Machine-learning estimates, not calculations

Task: estimate the ML-estimated r2SCAN+rVV10 result for Pd (111) bonded to orthorhombic perovskite-type LaGaO3 (100) (remark: this method failed a lab check: a work of adhesion's change between two substrates).
Answer: work of separation 1.4 J/m²

Task: estimate the ML-estimated r2SCAN+rVV10 result for Cd (0001) bonded to C-terminated tungsten carbide-type WC (0001) (remark: this method has passed no lab check, and failed one on pairs that react).
Answer: work of separation 2 J/m²

Q: What does ML-estimated r2SCAN+rVV10 give for Co2MnGa (110) on top of Mo3Ge (110)?
A: The work of separation is 4.7 J/m².

Task: estimate the ML-estimated r2SCAN+rVV10 result for TaTe4 (100) on top of Ni3P (110).
Answer: work of separation 1 J/m²

Task: estimate the ML-estimated r2SCAN+rVV10 result for Hf5Te4 (110) on top of Bi2Ir2O7 (100).
Answer: work of separation 3 J/m²

Q: What does ML-estimated r2SCAN+rVV10 give for Ru (0001) on top of HfSiS (001)?
A: The work of separation is 2 J/m².

Task: estimate the ML-estimated r2SCAN+rVV10 result for tetragonal MoO2 (100) on top of TiB (101).
Answer: work of separation 4 J/m²

Task: estimate the ML-estimated r2SCAN+rVV10 result for HfS3 (001) on top of PbS (110).
Answer: work of separation 0.3 J/m²

Q: What does ML-estimated r2SCAN+rVV10 give for P-3m1 Er2O2Se(0001) on Pnnm Bi2O2S(110)?
A: The work of separation is 0.6 J/m².

Q: What does ML-estimated r2SCAN+rVV10 give for Pt3Sn (111) bonded to scheelite-type LiYF4 (112) (remark: this method failed a lab check: a work of adhesion's change between two substrates)?
A: The work of separation is 0.4 J/m².

Q: What does ML-estimated r2SCAN+rVV10 give for Sc2Te3 (001) on top of BaZrO3 (110)?
A: The work of separation is 1.5 J/m².

Q: What does ML-estimated r2SCAN+rVV10 give for YRh2 (110) on top of AlN (11-20) (remark: this method failed a lab check: work of separation)?
A: The work of separation is 2.3 J/m².